None of the values below was calculated or measured; each is a machine-learned estimate of what the named method would yield. Some random noise has been added.

For a system consisting of the interface between Cr(110) and NbN(001) (rock salt structure) containing S at 1/3 monolayer coverage (remark: not checked against measurements), the ML-r2SCAN impurity-modified work of separation is 0.7 J/m2.
For a defect pair in ZnS (F-43m) with the Cl-on-S substitution next to the Co-on-Zn substitution, we find the ML-HSE06 pairing energy (isolated neutral defects minus neutral pair, positive if bound) to be 1.2 eV.
With ML-HSE06, the pair binding energy for the Cr_i defect as a nearest neighbour of a single Co atom replacing Si in 4H-SiC (remark: all defects neutral) is 3.8 eV.
In the case of a single As atom replacing Ge where TiSi2 meets Ge(001) (remark: an idealized interface), the interfacial dopant segregation energy from ML-r2SCAN is about -1.5 eV.
For the nearest-neighbour configuration of an adsorbed N atom and one Ni atom adsorbed on the sheet in monolayer MoSe2, the binding energy (cost of moving the two defects far apart, all species neutral) expected from ML-HSE06 is 2.8 eV.
Question: For interstitial Hf paired with B on the Si sublattice at nearest-neighbour distance in SiGe, ordered as zinc blende (the real alloy is random), what is the pair binding energy (neutral charge states, negative if unbound) in ML-HSE06? Answer: 1.9 eV.
Result for the Ag(111)/C49-type TiSi2(001) boundary decorated with Mg at a coverage of 2/3 ML (remark: not checked against measurements), ML-r2SCAN level, relaxed separation work: 1.45 J/m2.
Q: What is the ML-HSE06 interstitial trapping energy (energy before capture minus energy after, neutral charge states throughout) for the complex formed when the Fe_i defect joins a monovacancy with two Ga substituted in its first shell in germanium? A: 2.7 eV.
Going by ML-HSE06, the pair stabilization energy (energy saved by combining two neutral defects into a neutral complex) for an interstitial Zn atom and one Cl atom in an interstitial position on neighbouring sites in zinc-blende AlAs should be about 1.3 eV.
